Approximate values from a learned model for possibly hypothetical materials.

compound	symmetry	method	remark	result
orthorhombic As3Ba3Mo8	No. 71	ML-r2SCAN+rVV10	-	least unscreened plasma energy over polarisations 1.00 eV
trigonal BaCaF6Mg	No. 163	ML-r2SCAN+U shifted to the HSE06 gap	-	Abbe number 99
tetragonal B6TiV9	No. 87	ML-DFT-r2SCAN	-	states at the Fermi level 0.493 per eV per atom
amorphous Si60H22N18 at 2.455 g/cm³	-	ML-r2SCAN+rVV10	a learned potential made the glass; the potential biases the coordination	mean coordination 3.8